Estimated by a model fitted to DFT

ML-estimated r2SCAN+rVV10 gives a MgAu(110)/Rh(110) stack an ideal work of separation of 3.4 J m⁻².
ML-estimated r2SCAN+rVV10 gives a δ-NbN(100)/VTc(110) stack an ideal work of separation of 3.6 J m⁻².
ML-estimated r2SCAN+rVV10 gives an Ir(111)/PbTe(100) stack (remark: this method failed a lab check: work of separation) an ideal work of separation of 1.9 J m⁻².
ML-estimated r2SCAN+rVV10 gives a LiRhO2(10-14)/rhombohedral InSe(0001) stack an ideal work of separation of 0.6 J m⁻².
ML-estimated r2SCAN+rVV10 predicts that the Pb(001)/Ta2C(01−11) interface (remark: this method has passed no lab check, and failed one on pairs that react) has an ideal work of separation of 1.7 J m⁻².
ML-estimated r2SCAN+rVV10 predicts that a SrTiO3(110)/Sb2S3(100) stack has an ideal work of separation of 0.5 J m⁻².
ML-estimated r2SCAN+rVV10 predicts that an YPt3(111)/CdP2(110) stack (remark: this method failed a lab check: work of separation) has an ideal work of separation of 1.9 J m⁻².
ML-estimated r2SCAN+rVV10 gives Fm-3m La(100) on C2/m Ni3Sn4(001) an ideal work of separation of 2.5 J m⁻².